Surrogate-model predictions

surrogate HSE06 gives a potassium interstitial beside a copper atom occupying a hafnium site in monoclinic HfO2 (space group P21/c) a charge-neutral pair binding energy of 5.87 eV.

surrogate HSE06 gives a nearest-neighbor pair of a H atom at an interstitial site and Se substituting for O in bixbyite In2O3 a complex binding energy with E_F at mid-gap of 0.1 eV.

ML-HSE06 gives Be on Si's site next to interstitial Na in 3C-SiC (remark: shallow levels aren't counted) a 0/-1 ionization level above the VBM of 0.6 eV.

surrogate HSE06 gives the nearest-neighbour configuration of the Al-on-Ge substitution and the Cd_Ge substitutional defect in rutile GeO2 (remark: shallow levels aren't counted) a location of ε(-2/-3) above the valence band edge of 1.86 eV.

ML-predicted r2SCAN predicts that Pt migration by the interstitial mechanism in BeO (space group P63mc) (wurtzite, charge +1) has a long-range migration barrier of 1.19 eV.

ML-estimated HSE06 gives the N_O-Co_i complex in wurtzite ZnO (space group P63mc) (remark: shallow levels aren't counted) a transition level below conduction band (+2/+1) of 1.19 eV.

ML-HSE06 predicts that a chlorine atom occupying a sulfur site paired with a tantalum atom occupying a zinc site in zinc-blende ZnS has a binding energy for all-neutral constituents of 1.21 eV.

estimated HSE06 gives Hf on Ga's site next to a vacancy of Zn in InGaZnO4 (space group P2/m) (an ordered alloy) (remark: shallow levels aren't counted) a transition level above valence band (0/-1) of 0.83 eV.

ML-predicted HSE06 gives Mg on Zr's site next to Se on O's site in HfZrO4 (space group Pc) (an ordered alloy) (remark: shallow levels aren't counted) a 0/-2 level, VBM-referenced of 2.4 eV.

ML-HSE06 predicts that the nearest-neighbour pair of one Si atom in place of a host N atom and Al occupying one Ga site in wurtzite GaN (space group P63mc) (remark: shallow levels aren't counted) has a CBM-referenced depth of ε(0/-1) of 1.69 eV.

estimated HSE06 gives substitutional Fe on the Al sublattice next to Zn substituting for La in rhombohedral LaAlO3 (remark: shallow levels aren't counted) a thermodynamic charge transition level (0/-1) from the valence band of 1.05 eV.

surrogate HSE06 predicts that substitutional As on the O sublattice paired with substitutional C on the O sublattice in α-Al2O3 (space group R-3c) has an energy lowering upon pairing, As_O(+2) + C_O(+6) → As_O–C_O(+8) of -1.58 eV.

estimated r2SCAN predicts that vacancy-mediated H diffusion in TiSi2 (space group Fddd) (C54, on Ti's site, paired with a vacancy of Ti) has a migration barrier of 2.43 eV.

surrogate HSE06 gives a complex of a V_O vacancy and an extra, interstitial nickel atom in B1 MgO (remark: shallow levels aren't counted) a transition level above valence band (+4/+3) of 1.23 eV.

ML-predicted HSE06 gives the Al_Sn-Cu_i complex in rutile SnO2 (remark: shallow levels aren't counted) a ε(+1/0) referenced to the valence band edge of 2.19 eV.

ML-predicted HSE06 gives Te at a Sb site beside Mg substituting for Ga in zinc-blende GaSb a pair binding energy at total charge 0 of 0.53 eV.